Sr₂Pd₃RhGe₄ (space group P-4m2) by ML-r2SCAN => modulus of rigidity 34.2 GPa
CrBr₂F (space group Immm) by ML-r2SCAN+U+rVV10 => valence-band hole effective mass 1.24 m0
amorphous Ge19Si12Se69 by ML-r2SCAN+D3 (remark: a learned potential made the glass) => predicted band gap (tail states excluded) 1.85 eV
Ti₃PtC (space group R-3c) by ML-r2SCAN => modulus of rigidity 105 GPa
Li₁₅PdTe₈ (space group P4₂/mcm) by ML-r2SCAN => Drude plasma energy ħΩ_p 1.24 eV
MgGa₄SnS₈ (space group P-4) by ML-r2SCAN => bulk modulus 37.6 GPa
bcc Cr, dilute solid solution of calcium by ML-r2SCAN => solution energy relative to the elemental solute 3.74 eV
Ge₇Si₂₅ (space group P1), substitutional antimony on the germanium site (Sb_Ge), growth conditions giving the lowest defect formation energy by ML-r2SCAN with HSE06 band edges (remark: further charges may be stable) => defect formation energy E^f for a mid-gap Fermi level 0.66 eV
Sr₈LaRhSeO₁₀ (space group P2₁/c) by ML-r2SCAN => modulus of rigidity 51 GPa
SrCaGe (001) (Pnma) on a RbF (100) (Fm-3m) substrate by ML-r2SCAN+rVV10 with HSE06 band edges => VBO (film − the substrate) 6.83 eV
SrCl₂O₄ bilayer by ML-r2SCAN+rVV10 (remark: this method failed a lab check) => separation work 0.317 J/m^2
non-crystalline Al-Si-Hf-O-N (cation ratio Al:Si:Hf = 67:20:13, N/(N+O) = 0.5) by ML-r2SCAN+rVV10 (remark: a learned potential made the glass) => density (d) 4.22 g/cm3
K₆Ba₃MgTaO₉ (space group P-1) by ML-r2SCAN => modulus of rigidity 15.0 GPa
SrPd6Au3S2 (space group I4/mmm) by ML-r2SCAN => bulk resistivity at room temperature 40.4 μΩ·cm
non-crystalline Sc-Si-O-N (cation ratio Sc:Si = 54:46, N/(N+O) = 0.09) by ML-HSE06 (remark: a learned potential made the glass) => predicted Eg including tail states 4.74 eV
NaAlO2 (space group R-3m), O vacancy by ML-DD-RSH-CAM (remark: further charges may be stable) => transition level ε(0/+) measured from the VBM 5.76 eV
RhZn (space group Fm-3m) by ML-r2SCAN, quasi-harmonic to first order => direction-averaged linear expansion coefficient αL(300 K) computed with the r2SCAN functional 10.9 ppm/°C
La₃Y₁₃ScSnPd (space group P-3m1) by ML-r2SCAN => bulk modulus 41.2 GPa
a-SiO₂/a-HfO₂ interface with Ga–Ho oxide interlayer (cation ratio 75:25) by ML-r2SCAN (remark: a learned potential made the glass; this method failed a lab check; the HfO2 is largely crystalline) => Vt shift -0.020 V
monolayer GaS on NiTe2 by ML-r2SCAN+rVV10 with HSE06 band edges (remark: this method failed a lab check) => n-type barrier height 0.98 eV
OsB₂ deposited on InGaAs₂ (001) by ML-r2SCAN with HSE06 band edges (remark: this method failed a lab check) => n-type barrier height -0.14 eV
junction between ZnSe and Al₀.₇₅Ga₀.₂₅As₀.₆₈₇₅P₀.₃₁₂₅, coherently strained to (110)-oriented GaAs by ML-HSE06+SOC (remark: this method failed a lab check) => CBO (second layer − the first layer) 0.18 eV
Pd (space group P63/mmc), dilute As solute by ML-r2SCAN+rVV10 => solution energy relative to the elemental solute -1.01 eV
I41/a BaWO4(001) on P63/mmc CuAlO2(10-10) by ML-r2SCAN+rVV10 with HSE06 band edges => VBO (film − the substrate) -2.74 eV